Rough figures, taken from calculations and perturbed at random.

With approximate r2SCAN (VASP, relaxed), the change in electron barrier height (ΔΦB,n) for B for Si in plane 3 (site 1, with 4 Si as neighbours) at a contact of amorphous Ti0.50Si0.50 on Si, sample 14 is 0.34 eV.
Approximate HSE06 | H as an interstitial at the interface of In0.25Ga0.75As on GaAs(001) (1.56×10¹⁴ per cm²) | impurity segregation energy (interface minus bulk In₀.₂₅Ga₀.₇₅As) | about 0.02 eV
The approximate r²SCAN functional places the energy of the lowest-lying structure found with net charge 0 and pair distance 4.44 Å, referenced to the closest pair for a vacant S site complexed with a Se-for-S substitution in molybdenite (MoS₂) (No. 194) at about 0.19 eV.
Property: Ec − ε(−2/−3); system: a vacant Ge site in argutite (GeO₂) (remark: v_Ge can rearrange into a lower defect); approximate HSE06 value: about 1.92 eV.
For reference, the approximate r²SCAN segregation energy per defect for a Σ = 13 (320) copper grain boundary with S in place of the tightly packed Cu atom is 0.24 eV.
In approximate r²SCAN, the energy of segregation from the silicon interior to the interface associated with antimony substituted for germanium or silicon at the interface of Si₀.₇₅Ge₀.₂₅ grown on Si(001) (1.69×10¹⁴ cm⁻²) (remark: the alloy is an ordered stand-in) is about -0.01 eV.
In this work, the pair binding energy (positive if bound) for (La_Hf–N_O)⁺² from La_Hf⁻¹ + N_O⁺³ for a N-for-O substitution complexed with a La-for-Hf substitution in HfO₂ (No. 29) at the approximate HSE06 level is about 0.8 eV.
Within approximate r2SCAN with HSE06 band edges, the hole Schottky barrier for AlGaAs₂(001) contacted by HfRh (remark: this method failed its lab check) comes to 1.47 eV.
Checked the approximate r2SCAN+rVV10 with HSE06 band edges conduction band offset (top layer relative to the bottom layer) for a bilayer with ZrNI on top of HfS₂ and got 0.10 eV.
Turning to diffusion of the Al_Ge-Va_Ge complex in rutile GeO₂ (5- charge state) (remark: The guest and the vacancy have formal charges of one sign, so they may repel, and be kept together only by the definition), the approximate r²SCAN migration barrier ΔEm in all three dimensions (upper limit) amounts to about 3.32 eV.
Checked the approximate HSE06 migration barrier in the (0 0 1) plane for He migration by the interstitial mechanism in YOF (R-3m, rhombohedral, charge 0) and got 1.29 eV.
The short answer is that the approximate HSE06 pair binding energy (positive if bound) for neutral defects for a native O interstitial complexed with a Hf-for-La substitution in hexagonal La₂O₃ (No. 164) (remark: a level of Hf_La(0) may be missing) is 2.9 eV.
For the pair binding energy (positive if bound) for neutral defects of a vacant Te site complexed with a Cl-for-Te substitution in cubic ZnTe (remark: Cl_Te–v_Te(0) can rearrange into a lower defect; the host may rearrange around Cl_Te–v_Te(0); v_Te can rearrange into a lower defect), approximate HSE06 yields about 1.02 eV.
As for interstitial F complexed with an Al-for-Hf substitution in monoclinic HfO₂ (No. 14) (remark: Al_Hf–F_i can rearrange into a lower defect; F_i can rearrange into a lower defect), the pair binding energy (positive if bound) for (Al_Hf–Fᵢ)⁻² from Al_Hf⁻¹ + Fᵢ⁻¹ with approximate r²SCAN comes out at 0.27 eV.
Note that the approximate r²SCAN migration barrier ΔEm in all three dimensions (upper limit) for P migration by the interstitial mechanism in GaN (P63mc, wurtzite, charge +3) is about 1.4 eV.
